Task: estimate the ML-r2SCAN+rVV10 shifted to the HSE06 gap result for tetragonal ReLa2OCl5 (I4mm).
Answer: birefringence at long wavelengths 0.14

Q: What does ML-r2SCAN+rVV10 shifted to the HSE06 gap give for monoclinic C8H8Br2F2 (P2_1/c)?
A: The birefringence at long wavelengths is 0.16.

Q: What does ML-r2SCAN shifted to the HSE06 gap give for orthorhombic GdCuNa2F7 (Pnma)?
A: The birefringence at long wavelengths is 0.024.

Task: estimate the ML-r2SCAN shifted to the HSE06 gap result for Ca2ZnF6 (Immm).
Answer: birefringence at long wavelengths 0.005

Task: estimate the ML-r2SCAN+rVV10 shifted to the HSE06 gap result for monoclinic CrSbOF9 (P2_1/c).
Answer: birefringence at long wavelengths 0.06

Q: What does ML-r2SCAN shifted to the HSE06 gap give for monoclinic RhGeS (P2_1)?
A: The birefringence at long wavelengths is 0.21.

Q: What does ML-r2SCAN shifted to the HSE06 gap give for orthorhombic TcAcNa2N4 (Pmn2_1)?
A: The birefringence at long wavelengths is 0.13.

Task: estimate the ML-r2SCAN+rVV10 shifted to the HSE06 gap result for rhombohedral ZnAl8Mg7Se20 (R3).
Answer: birefringence at long wavelengths 0.008